Approximate values from a learned model:

formula  space group  system  theory  remark  result
Y2Mg2Ge3  C2/m  (001) surface  ML-RPBE  -  RPBE-calculated nitrogen adsorption energy ΔE_N* -0.24 eV
monolayer Sb2Te3 on Pb(110)  -  -  ML-r2SCAN+rVV10 with HSE06 band edges  this method failed a lab check  n-type barrier height -0.25 eV
Tl2Br  P63/mmc  (10-15) surface  ML-r²SCAN  -  WF 3.61 eV
platinum aluminum silicide Pt2Al3Si  Cmc21  -  ML-r²SCAN  -  estimated band gap 0.00 eV
yttrium sulfide Y3S5  P2  -  ML-r2SCAN+rVV10  -  estimated band gap 0.54 eV
intermetallic VZn3In2  P4/mmm  -  ML-r²SCAN  -  enthalpy of formation 0.00 eV/atom
FeNb4S8  P63/mmc  (0001) surface  ML-r²SCAN  -  WF 4.69 eV
strontium scandium oxide SrScO2  P21/m  (112) slab  ML-r2SCAN+rVV10  -  surface energy σ 0.85 J m⁻²
P6/mmm YCu5(10-10) on Pmmn Cu3Ge(001)  -  -  ML-r2SCAN+rVV10  this method failed a lab check  work of separation W_sep 2.86 J m⁻²
intermetallic Nb2CoAl3  P63/mmc  -  ML-r²SCAN  -  plasma energy 2.47 eV
PtTe2 on AlGaN2(10-10)  -  -  ML-r2SCAN with HSE06 band edges  this method failed a lab check  n-type barrier height 2.06 eV
CdGa4P4S  R3m  Si on Ga's site  ML-DD-RSH-CAM  further charges may be stable  (+/0) thermodynamic transition level above the valence band edge 2.52 eV
Pm-3m YPd3(111) on Pm-3m ScPt3(111)  -  -  ML-r2SCAN+rVV10  this method failed a lab check  work of separation W_sep 3.86 J m⁻²
non-crystalline W0.36Si0.36La0.28O2.22  -  -  ML-r2SCAN+rVV10  a learned potential made the glass  energy of formation ΔEf -2.88 eV/atom
amorphous Ti39In22Se39  -  -  ML-r2SCAN with HSE06's shift  a learned potential made the glass; this method failed a lab check  estimated Tauc gap energy ET 1.86 eV
La12Al3Ga4Ge4  C2/m  -  ML-GGA-PBEsol  -  ρ(300 K) 278 uOhm cm
In4SbP3  P-43m  In migration by the interstitial mechanism, charge: 3, path: the easiest  ML-r2SCAN+rVV10 on a learned potential's paths  -  migration energy ΔEm 0.65 eV
ZnSTe (37.5% Te)/ZnMgS (68.75% Zn) interface, coherently strained to (001)-oriented GaAs  -  -  ML-HSE06 with spin–orbit coupling  this method failed a lab check  valence band lineup (ZnS0.625Te0.375 measured from Zn0.6875Mg0.3125S) 1.26 eV
HfNi4V2  P42/mnm  (101) surface  ML-r²SCAN  -  E_ads of H2O (r2SCAN) -0.95 eV
ordered MgTe0.875Se0.125  F-43m  -  ML-r2SCAN+rVV10  -  αV/3 at room temperature 5.2 ppm/°C
Sc2Ti2N  R-3m  -  ML-GGA-PBEsol  -  ρ(300 K) 76 uOhm cm
SrSn0.25Ti0.75O3/AgTaO3 interface, coherently strained to (001)-oriented Ba0.5Pb0.5Zr0.5Ge0.5O3  -  -  an ML model of a dielectric-dependent hybrid with spin–orbit coupling  this method failed a lab check  valence band lineup (SrSn0.25Ti0.75O3 measured from AgTaO3) -0.43 eV
NbCrN/ZnO (10-10) contact  -  -  ML-r²SCAN  -  specific interface energy γi -1.13 J m⁻²
As4La5Te  C2/m  -  ML-r2SCAN+rVV10  -  estimated band gap 0.00 eV